Surrogate-model predictions for known or invented materials (not calculations).

Calculations on TiTaB4 (P6/mmm) with ML-r2SCAN yield a reflectivity for light of wavelength 550 nm of 53.2 %.
Calculations on TaV2Ni4Sb4Mo (I212121, no. 24) with ML-r2SCAN yield a transverse sound velocity of 2.83 km s⁻¹.